Note: every value here is a machine-learned estimate of the named method's result; none was calculated or measured. Some random noise has been added.

The ML-r2SCAN data give the work of separation (relaxed separated slabs minus the joined interface, per unit area, with the impurity on its preferred side) for Sc(0001) on VB(111) (CrB structure) with 6.9 atoms/nm² of S trapped beneath the film (remark: not checked against measurements) as 3.4 J/m2.
For a system consisting of the 1NN complex of interstitial Zn with the Na interstitial in rutile TiO2, the ML-HSE06 complex binding energy (sum of the two neutral formation energies minus that of the neutral pair) is about 0.8 eV.
The ML-HSE06 result for the defect-defect binding energy of Re on the Ge sublattice and the Zr_i defect in adjacent positions in the SiGe (F-43m) lattice (remark: all defects neutral) is 1.8 eV.
Within the ML-r2SCAN approximation, the segregation energy (final minus initial energy as the dopant leaves the semiconductor interior for the best interface site) for substitutional Sb on the Si site located at the Si(001)/Ta2C boundary (remark: an idealized interface) takes the value -0.6 eV.
According to ML-HSE06, the neutral complex binding energy for the nearest-neighbour configuration of a single H interstitial and Ge on the Zn sublattice in zinc-blende ZnTe equals 1.4 eV.
In the case of the Pb(001)-on-Sn-ended Zr2SnC(0001) (211 MAX structure) interface carrying an amount of Mg equivalent to 1.18 ML (remark: not checked against measurements), the relaxed adhesion energy (work per area to split the interface, minimized over which surface keeps the impurity) from ML-r2SCAN is about 0.9 J/m2.
Result for the RuAl(110)/ζ-Fe2N-type W2C(101) interface after the addition of O at an areal density of 5.9 nm^-2 (remark: not checked against measurements), ML-r2SCAN level, relaxed interfacial work of separation: about 1.8 J/m2.
Here the pair binding energy (energy of the isolated neutral defects minus that of the neutral pair) for one W atom adsorbed on the sheet and one Mn atom adsorbed on the sheet side by side in monolayer MoSe2 is given by ML-HSE06 as 1.8 eV.
The value we adopt for the ML-r2SCAN dopant segregation energy (best interface site relative to the semiconductor interior, negative if the interface is preferred) of the P_Ge substitutional defect at the GdSi/Ge(001) interface (remark: an idealized interface) is -3.0 eV.
The ML-HSE06 prediction for the association energy (energy released on pairing, with all species neutral) of Sc2O3 in which a vacancy on the O sublattice has captured the Hf interstitial is about 1.60 eV.
Within ML-r2SCAN, the dopant segregation energy (positive if the dopant prefers the semiconductor interior to every interface site) for a substitutional Ga atom at the SiGe(001) face beneath a layer of Yb (remark: an idealized interface) comes to -0.87 eV.
In ML-HSE06, the pair binding strength (energy by which the neutral pair lies below its separate neutral constituents) associated with silicon containing the Mn interstitial and the Re-on-Si substitution as nearest neighbours is about 2.01 eV.
When an interstitial Hf atom immediately neighbouring Sc occupying one Ti site in SrTiO3 (I4/mcm) (remark: all defects neutral) is treated with ML-HSE06, the defect-pair binding energy is 4.1 eV.
For the interface between Ru(0001) and MnP-type IrSi(011) containing N at 0.58 monolayer coverage (remark: this method has passed no lab check, and failed one on pairs that react), ML-r2SCAN+rVV10 gives the relaxed film-substrate work of separation as about 2.3 J/m2.
